Si–Mg–O glass (20.3 at.% Si, 19.5 at.% Mg and 60.2 at.% O) was studied in ML-DFT-r2SCAN (remark: a learned potential made the glass), where its formation energy equals -2.93 eV/atom.
Within ML-DFT-r2SCAN, Si–Ta–Ti–O glass (27.5 at.% Si, 3.6 at.% Ta, 1.6 at.% Ti and 67.3 at.% O) (remark: a learned potential made the glass) is found to have a formation energy of -2.94 eV/atom.
Sc–Si–O glass (25.1 at.% Sc, 12.4 at.% Si and 62.5 at.% O) was studied in ML-DFT-r2SCAN (remark: a learned potential made the glass), where its formation energy equals -3.39 eV/atom.
GaGeTeSe glass (atomic ratio Ga:Ge:Te:Se = 37:12:44:7) was studied in ML-r²SCAN+D3 (remark: a learned potential made the glass), where its formation energy equals -0.27 eV/atom.
Within ML-DFT-r2SCAN, amorphous Y32Ge33Sr18Fe17 oxide (remark: a learned potential made the glass) is found to have a formation energy of -2.89 eV/atom.
Within ML-DFT-r2SCAN, La–Si–Y–O glass (19.4 at.% La, 13.8 at.% Si, 4.1 at.% Y and 62.8 at.% O) (remark: a learned potential made the glass) is found to have a formation energy of -3.47 eV/atom.
Within ML-DFT-r2SCAN, Si–Sr–Ta–O–N glass (20.9 at.% Si, 14.7 at.% Sr, 3.1 at.% Ta, 55.1 at.% O and 6.1 at.% N) (remark: a learned potential made the glass) is found to have a formation energy of -2.90 eV/atom.
Si–Ta–Al–O glass (22.1 at.% Si, 7.5 at.% Ta, 2.9 at.% Al and 67.4 at.% O) was studied in ML-DFT-r2SCAN (remark: a learned potential made the glass), where its formation energy equals -2.94 eV/atom.
amorphous Ge12S88 was studied in ML-r²SCAN+D3 (remark: a learned potential made the glass), where its formation energy equals -0.06 eV/atom.
AsSbSeS glass (atomic ratio As:Sb:Se:S = 36:10:51:3) was studied in ML-r²SCAN+D3 (remark: a learned potential made the glass), where its formation energy equals -0.05 eV/atom.
Within ML-DFT-r2SCAN, Si–Sc–Y–O–N glass (21.9 at.% Si, 13.1 at.% Sc, 1.5 at.% Y, 59 at.% O and 4.4 at.% N) (remark: a learned potential made the glass) is found to have a formation energy of -3.05 eV/atom.
GeSbTeSe glass (atomic ratio Ge:Sb:Te:Se = 26:5:9:60) was studied in ML-r²SCAN+D3 (remark: a learned potential made the glass), where its formation energy equals -0.14 eV/atom.